# Values estimated by a neural network

## K2SrGeTe4 (space group I-42m, #121)
ML-r²SCAN results
shear elastic modulus: 10 GPa

## Ir3Ag on amorphous ZrO2
ML-r²SCAN results
remark: a learned potential made the glass
unrelaxed interfacial separation energy per unit area: 1.2 J/m²

## Cs2LuScS4 (space group P-3m1, #164), (10-12) facet, from the bulk band edges
ML-r²SCAN results
IP: 4.4 eV

## NaScO2(10-14)/copper gallium diselenide (110) junction
ML-r²SCAN+rVV10 results
remark: this method failed a lab check
interface separation energy: 0.6 J/m²

## amorphous Hf72Zr19Al9 oxide
ML-r²SCAN+rVV10 results
remark: a learned potential made the glass
ρ: 8.3 g/cm³

## In6MoO12 (space group R-3, #148), (10-11) facet, from the bulk band edges
ML-HSE06 results
IP: 8.1 eV

## magnesium cyanamide (01-12)/Mn2Au(001) junction
ML-r²SCAN+rVV10 results
remark: this method failed a lab check
interface separation energy: 0.9 J/m²

## ordered In0.5Ga0.5P (space group I-42d, #122), Si incorporated on the Ga sublattice
ML-HSE06 results
remark: further charges may be stable
transition level ε(1+/0) measured from the VBM: 1.9 eV

## Ba3PtGa (space group P21/m, #11), neutral Pt vacancy, platinum chemical potential at its upper limit
ML-r²SCAN results
formation energy: 2.1 eV

## a-Si0.71B0.29OxNy (N/(N+O) = 0.12)
ML-r²SCAN+rVV10 results
remark: a learned potential made the glass
modulus of elasticity: 64 GPa

## Zr3NiAs2ZnIn2 (space group Amm2)
ML-r²SCAN results
plasma frequency: 2.3 eV

## Ba13Nb3Ga16 (space group P-6m2, #187), neutral Ga vacancy, gallium chemical potential at its upper limit
ML-r²SCAN results
formation energy: 1.3 eV

## Ce2Ga2Se3O3 (space group P1, #1)
ML-r²SCAN results
predicted band gap E_g: 0.6 eV

## palladium silicide (10-10)/nickel disilicide (111) junction
ML-r²SCAN+rVV10 results
remark: this method failed a lab check
interface separation energy: 2.7 J/m²

## antimonene monolayer on a ruthenium(10-11) electrode
ML-r²SCAN+rVV10 results
unrelaxed separation energy per unit area: 2.8 J/m²

## Ti3GaC2 MAX phase, neutral C vacancy, carbon chemical potential at its upper limit
ML-PBEsol results
formation energy: 2.9 eV